Calculated results with some random noise added

Formula, System, Method, Complex binding energy (energy released on pairing) for Vac_O⁰ + H_i⁺ → (Vac_O–H_i)⁺ [eV]
low quartz (silica), H–vacancy defect pair (H_i–Vac_O), approximate DFT-HSE06, 0.8